Estimated by a model fitted to DFT

[estimated hybrid DFT (HSE06)] C (space group Fd-3m), S on C's site next to interstitial N: E_b for S(C)^{0} + N(i)^{-} -> (S(C)–N(i))^{-} (energy cost of separating the pair) = 2.37 eV
[ML-estimated hybrid DFT (HSE06)] IGZO (space group P2/m), vanadium in an interstitial position neighboring Ga-site Sb, an ordered alloy (remark: shallow levels aren't counted): ε(4+/5+) − E_v = 1.33 eV
[ML-hybrid DFT (HSE06)] wurtzite gallium(III) nitride, Ga-site W neighboring N-site P (W(Ga)–P(N)): E_b for P(N)^{0} + W(Ga)^{2+} -> (P(N)–W(Ga))^{2+} (energy cost of separating the pair) = 0.35 eV
[estimated hybrid DFT (HSE06)] β-Si3N4 (space group P63/m), interstitial C next to interstitial Fe: E_b for C(i)^{2-} + Fe(i)^{0} -> (C(i)–Fe(i))^{2-} (energy cost of separating the pair) = 1.49 eV
[surrogate DFT (r2SCAN)] orthorhombic nickel monosilicide, F hopping between interstitial positions: migration barrier = 0.54 eV
[ML-estimated hybrid DFT (HSE06)] tetragonal rutile stannic oxide, Sn-site In neighboring Sn-site Ba (In(Sn)–Ba(Sn)) (remark: shallow levels aren't counted): ε(3−/2−) − E_v = 2.02 eV
[ML-estimated hybrid DFT (HSE06)] zinc telluride (space group F-43m), Zn-site Re neighboring Zn-site Mg (Re(Zn)–Mg(Zn)): E_b for neutral defects (energy cost of separating the pair) = 0.1 eV
[ML-predicted hybrid DFT (HSE06)] 4H-silicon carbide (space group P63mc), C-site Pt neighboring Si-site Ge (Pt(C)–Ge(Si)): E_b for neutral defects (energy cost of separating the pair) = 0.18 eV
[ML-hybrid DFT (HSE06)] zinc-blende SiGe (space group F-43m), As on Si's site next to Lu on Si's site, an ordered alloy (remark: shallow levels aren't counted): ε(0/+) − E_v = 0 eV
[ML-estimated hybrid DFT (HSE06)] ZB gallium(III) arsenide, Fe in an interstitial position neighboring As-site C (Fe(i)–C(As)): E_b for C(As)^{-} + Fe(i)^{0} -> (C(As)–Fe(i))^{-} (energy cost of separating the pair) = 0.15 eV
[ML-hybrid DFT (HSE06)] wurtzite zinc(II) oxide, S hopping between interstitial positions, +4 charge state: migration barrier = 1.78 eV
[surrogate hybrid DFT (HSE06)] m-zirconium dioxide, Zr-site Sc neighboring O-site As (Sc(Zr)–As(O)): E_b for As(O)^{5+} + Sc(Zr)^{-} -> (As(O)–Sc(Zr))^{4+} (energy cost of separating the pair) = 1.69 eV